Machine-learning estimates (not calculations)

ordered Cs$_{0.5}$K$_{1.5}$ZnH$_{4}$ [Pnma, #62]; ML-DFT-r2SCAN (remark: without LO-TO splitting); ω$_{max}$(Γ): 1611 cm^-1